Surrogate-model predictions

Calculations on Ta on Ga's site next to W on Ga's site in wurtzite GaN with ML-estimated HSE06 yield a binding energy of the +3 complex of -0.64 eV.
Calculations on the first-neighbour pair formed by the Si_C substitutional defect and an interstitial Cl atom in 4H-SiC with ML-HSE06 yield a binding energy (attraction positive) for Si_C(+1) + Cl_i(+1) → Si_C–Cl_i(+2) of 0.7 eV.